SiGe(110)/YCu5 interface by ML-r²SCAN with HSE06 band edges (remark: this method failed a lab check) -> electron barrier 0.56 eV
Ca2O4Pb [Pbca] by ML-DFT-HSE06 -> electronic permittivity 3.96